Machine-learning estimates, not calculations

SrPd2(100)/KGa3(112) interface
functional: ML-predicted r2SCAN+rVV10
remark: this method failed a lab check: work of separation
work of separation per unit area: 2 J m-2